Estimates from a network trained on simulations (not first-principles results):

an ML model of a dielectric-dependent hybrid with spin–orbit coupling run on junction between SrHfO3 and KNbO3, coherently strained to (001)-oriented SrTiO3 (remark: this method failed a lab check) finished: hole barrier from the first layer into the second = -0.25 eV
ML-r2SCAN with HSE06 band edges run on YGa2 in contact with AlGaSb2(110) (remark: this method failed a lab check) finished: electron barrier = 0.37 eV
ML-r²SCAN run on Pr3Zn4Ga4 (space group Immm) finished: plasma frequency = 3.49 eV
ML-r2SCAN+rVV10 run on In(001)–single-layer ZrS3 interface finished: unrelaxed work of separation = 0.38 J/m²
ML-r2SCAN+rVV10 run on Pd2Bi (space group No. 194) finished: bulk modulus = 135 GPa
ML-r2SCAN+rVV10 with HSE06 band edges run on cubic Mo3Si(111)/rhombohedral NaNO3(10-14) contact (remark: this method failed a lab check) finished: electron barrier = 1.16 eV
ML-r²SCAN run on Ce3ThBr32 (space group No. 19) finished: electronic permittivity by r2SCAN = 4.39
ML-r2SCAN with HSE06 band edges run on LaVO4 (space group I41/amd), Zr on La's site (remark: further charges may be stable) finished: transition level above valence band (+1/0) = 3.66 eV
ML-r2SCAN+rVV10 run on Td-MoTe2–single-layer α-In2Se3 (octahedral In down) interface finished: unrelaxed work of separation = 0.27 J/m²
ML-r2SCAN+rVV10 run on Pm-3m CsAu(100) on Fm-3m BaTe(100) (remark: this method failed a lab check) finished: work of separation = 0.52 J/m²
ML-RPBE run on ThVO (space group No. 12), (010) slab finished: adsorption energy of N by RPBE = -2.06 eV
ML-r²SCAN run on amorphous SiO2/HfO2 with an oxide layer of 50% La and 50% Bi (remark: a learned potential made the glass; this method failed a lab check; the HfO2 is largely crystalline) finished: threshold shift = -0.713 V
ML-HSE06 with spin–orbit coupling run on junction between Ge and Ge0.1875Si0.8125, coherently strained to (001)-oriented GaAs (remark: this method failed a lab check) finished: electron barrier from the first layer into the second = -0.56 eV
ML-r²SCAN run on Mg3(AsO4)2 (space group No. 166) finished: electronic permittivity by r2SCAN = 2.98
an ML model of the study of adsorption in HSE06 (starting from r2SCAN's structures) run on Pd5Pt4 (space group I4/mmm), (301) surface finished: adsorption energy of OH by HSE06 = 0.62 eV
ML-r²SCAN run on Sr8Ti6Al9In11 (space group No. 10) finished: predicted band gap = 0.00 eV